Machine-learning estimates for real and hypothetical materials.

monolayer HfSe2 on Y(10-10) was studied in ML-r²SCAN+rVV10 with HSE06 band edges (remark: this method failed a lab check), where its n-type Schottky barrier height equals 0.24 eV.
a Hf(0001) contact to single-layer GaSe was studied in ML-r²SCAN+rVV10 with HSE06 band edges (remark: this method failed a lab check), where its n-type Schottky barrier height equals 1.60 eV.
Within ML-r²SCAN+rVV10 with HSE06 band edges, a TiC(100) contact to single-layer PdSe2 (remark: this method failed a lab check) is found to have an n-type Schottky barrier height of 0.93 eV.
a PtTe contact to single-layer Bi2Te3 was studied in ML-r²SCAN+rVV10 with HSE06 band edges (remark: this method failed a lab check), where its n-type Schottky barrier height equals -0.27 eV.
Within ML-r²SCAN+rVV10 with HSE06 band edges, an Ir(111) contact to single-layer BiOBr (remark: this method failed a lab check) is found to have an n-type Schottky barrier height of 0.02 eV.
Within ML-r²SCAN+rVV10 with HSE06 band edges, a PdTe2 contact to single-layer GaS (remark: this method failed a lab check) is found to have an n-type Schottky barrier height of 1.12 eV.
Within ML-r²SCAN+rVV10 with HSE06 band edges, monolayer WSe2 on Cu(110) (remark: this method failed a lab check) is found to have an n-type Schottky barrier height of 0.63 eV.
a TiTe2 contact to single-layer BiOI was studied in ML-r²SCAN+rVV10 with HSE06 band edges (remark: this method failed a lab check), where its n-type Schottky barrier height equals 0.18 eV.
a Sn(101) contact to single-layer MoSSe (S side down) was studied in ML-r²SCAN+rVV10 with HSE06 band edges (remark: this method failed a lab check), where its n-type Schottky barrier height equals 0.38 eV.
an In(001) contact to single-layer BiOI was studied in ML-r²SCAN+rVV10 with HSE06 band edges (remark: this method failed a lab check), where its n-type Schottky barrier height equals -0.42 eV.
Within ML-r²SCAN+rVV10 with HSE06 band edges, a Rh(111) contact to single-layer Sb2Te3 (remark: this method failed a lab check) is found to have an n-type Schottky barrier height of -0.15 eV.
a PdBi2 contact to single-layer SnSe was studied in ML-r²SCAN+rVV10 with HSE06 band edges (remark: this method failed a lab check), where its n-type Schottky barrier height equals 0.60 eV.
Within ML-r²SCAN+rVV10 with HSE06 band edges, a Mo(110) contact to single-layer WS2 (remark: this method failed a lab check) is found to have an n-type Schottky barrier height of 0.75 eV.
a VTe2 contact to single-layer MoSSe (Se side down) was studied in ML-r²SCAN+rVV10 with HSE06 band edges (remark: this method failed a lab check), where its n-type Schottky barrier height equals 1.19 eV.
Within ML-r²SCAN+rVV10 with HSE06 band edges, a Fe(100) contact to single-layer BiOI (remark: this method failed a lab check) is found to have an n-type Schottky barrier height of -0.70 eV.
Within ML-r²SCAN+rVV10 with HSE06 band edges, a Tl(0001) contact to single-layer InSe (remark: this method failed a lab check) is found to have an n-type Schottky barrier height of 0.04 eV.
monolayer α-In2Se3 (octahedral In down) on Pd(111) was studied in ML-r²SCAN+rVV10 with HSE06 band edges (remark: this method failed a lab check), where its n-type Schottky barrier height equals -0.20 eV.
monolayer PbI2 on TaN(100) was studied in ML-r²SCAN+rVV10 with HSE06 band edges (remark: this method failed a lab check), where its n-type Schottky barrier height equals 0.54 eV.
Within ML-r²SCAN+rVV10 with HSE06 band edges, a HfN(100) contact to single-layer PtTe2 (remark: this method failed a lab check) is found to have an n-type Schottky barrier height of 0.69 eV.
a Sn(100) contact to single-layer BiOI was studied in ML-r²SCAN+rVV10 with HSE06 band edges (remark: this method failed a lab check), where its n-type Schottky barrier height equals -0.34 eV.
Within ML-r²SCAN+rVV10 with HSE06 band edges, monolayer HfSe2 on Ru(0001) (remark: this method failed a lab check) is found to have an n-type Schottky barrier height of 0.26 eV.
a Cr(100) contact to single-layer GaS was studied in ML-r²SCAN+rVV10 with HSE06 band edges (remark: this method failed a lab check), where its n-type Schottky barrier height equals 1.57 eV.
Within ML-r²SCAN+rVV10 with HSE06 band edges, a TiC(100) contact to single-layer BiOBr (remark: this method failed a lab check) is found to have an n-type Schottky barrier height of -0.20 eV.
Within ML-r²SCAN+rVV10 with HSE06 band edges, monolayer SnO on Re(0001) (remark: this method failed a lab check) is found to have an n-type Schottky barrier height of 1.59 eV.
Within ML-r²SCAN+rVV10 with HSE06 band edges, monolayer GeS on Sn(101) (remark: this method failed a lab check) is found to have an n-type Schottky barrier height of 1.02 eV.
Within ML-r²SCAN+rVV10 with HSE06 band edges, monolayer MoSSe (S side down) on NbN(100) (remark: this method failed a lab check) is found to have an n-type Schottky barrier height of 0.31 eV.
Within ML-r²SCAN+rVV10 with HSE06 band edges, a RhTe2 contact to single-layer SnS (remark: this method failed a lab check) is found to have an n-type Schottky barrier height of 1.53 eV.
Within ML-r²SCAN+rVV10 with HSE06 band edges, a Pt3Sn(111) contact to single-layer GaS (remark: this method failed a lab check) is found to have an n-type Schottky barrier height of 1.18 eV.
Within ML-r²SCAN+rVV10 with HSE06 band edges, a Ru(10-10) contact to single-layer GeS (remark: this method failed a lab check) is found to have an n-type Schottky barrier height of 0.69 eV.
a graphite contact to single-layer BiOCl was studied in ML-r²SCAN+rVV10 with HSE06 band edges (remark: this method failed a lab check), where its n-type Schottky barrier height equals -0.01 eV.
Within ML-r²SCAN+rVV10 with HSE06 band edges, monolayer MoSe2 on Ti(11-20) (remark: this method failed a lab check) is found to have an n-type Schottky barrier height of 1.02 eV.
Within ML-r²SCAN+rVV10 with HSE06 band edges, a CuZn(110) contact to single-layer phosphorene (remark: this method failed a lab check) is found to have an n-type Schottky barrier height of 0.46 eV.